Estimated by a model fitted to DFT

orthorhombic ZrGe (001) on orthorhombic PtSi (101) by estimated r2SCAN+rVV10 → W_sep 2.63 J/m²
trigonal Mg3Nb6O11 (10-10) on orthorhombic RuAl2 (111) by estimated r2SCAN+rVV10 → W_sep 2.36 J/m²
orthorhombic Cu3Al (001) on cubic ThN (100) by estimated r2SCAN+rVV10 → W_sep 2.33 J/m²
orthorhombic AlInN2 (100) [wurtzite (11-20)] on hexagonal ZnO (11-20) by estimated r2SCAN+rVV10 → W_sep 4.07 J/m²